ML-r²SCAN+rVV10 and r²SCAN gives cubic TiCa4As4 [P-43n, #218] a largest harvesting figure of 0.7 GPa.